Surrogate-model predictions

baddeleyite-type HfO2, single N interstitial immediately neighbouring an extra Co atom between lattice sites by ML-predicted HSE06 → binding energy (attraction positive) for Co_i(+2) + N_i(+1) → Co_i–N_i(+3) -0.03 eV